# Values estimated by a neural network for known or invented materials (not first-principles results)

* In0.3125Al0.5625Ga0.125Sb/In0.875Ga0.125As0.375P0.625 on In0.875Ga0.125P(110): ML-HSE06 + spin-orbit coupling (remark: this method failed a lab check) hole barrier from the first layer into the second 1.05 eV
* GaAsSb (Sb fraction 0.8125)–InAlAs (In fraction 0.5625) heterointerface, pseudomorphic on CdS(001): ML-HSE06 + spin-orbit coupling (remark: this method failed a lab check) hole barrier from the first layer into the second 0.96 eV
* Ge–In₀.₃₁₂₅Al₀.₆₈₇₅As₀.₂₅P₀.₇₅ heterointerface, pseudomorphic on InP(001): ML-HSE06 + spin-orbit coupling (remark: this method failed a lab check) hole barrier from the first layer into the second 1.14 eV
* In0.25Ga0.75As0.8125P0.1875/Al0.75Ga0.25As0.8125P0.1875 on Al0.25Ga0.75As(001): ML-HSE06 + spin-orbit coupling (remark: this method failed a lab check) hole barrier from the first layer into the second 0.49 eV
* In0.375Ga0.625As/In0.125Ga0.875P on GaAs(001): ML-HSE06 + spin-orbit coupling (remark: this method failed a lab check) hole barrier from the first layer into the second 0.48 eV
* Al₀.₁₈₇₅Ga₀.₈₁₂₅As₀.₃₁₂₅P₀.₆₈₇₅–AlGaP (Al fraction 0.8125) heterointerface, pseudomorphic on GaP(001): ML-HSE06 + spin-orbit coupling (remark: this method failed a lab check) hole barrier from the first layer into the second 0.65 eV
* GaAsP (P fraction 0.125)–ZnSe heterointerface, pseudomorphic on AlAs₀.₈₁₂₅P₀.₁₈₇₅(110): ML-HSE06 + spin-orbit coupling (remark: this method failed a lab check) hole barrier from the first layer into the second 0.91 eV
* In0.9375Ga0.0625As/In0.125Al0.625Ga0.25As0.625Sb0.375 on GaSb(110): ML-HSE06 + spin-orbit coupling (remark: this method failed a lab check) hole barrier from the first layer into the second -0.14 eV
* InAs–MgS heterointerface, pseudomorphic on AlSb(001): ML-HSE06 + spin-orbit coupling (remark: this method failed a lab check) hole barrier from the first layer into the second 1.97 eV
* ZnCdSe (Zn fraction 0.3125)–In₀.₀₆₂₅Ga₀.₉₃₇₅As₀.₆₈₇₅Sb₀.₃₁₂₅ heterointerface, pseudomorphic on ZnSe₀.₄₃₇₅Te₀.₅₆₂₅(001): ML-HSE06 + spin-orbit coupling (remark: this method failed a lab check) hole barrier from the first layer into the second -1.14 eV
* InAlAs (In fraction 0.6875)–AlAsSb (Sb fraction 0.3125) heterointerface, pseudomorphic on InAs₀.₅₆₂₅P₀.₄₃₇₅(110): ML-HSE06 + spin-orbit coupling (remark: this method failed a lab check) hole barrier from the first layer into the second -0.10 eV
* GaAs0.5Sb0.5/AlAs0.6875Sb0.3125 on InP(001): ML-HSE06 + spin-orbit coupling (remark: this method failed a lab check) hole barrier from the first layer into the second 0.54 eV